# Machine-learning estimates for known or invented materials

[ML-DFT (r2SCAN)] hexagonal Mg3CoPd2Sn3 (P-62m): plasma frequency = 3.73 eV
[ML-DFT (r2SCAN)] monoclinic Y6Pt2Se3S (C2/m): formation energy = -1.84 eV per atom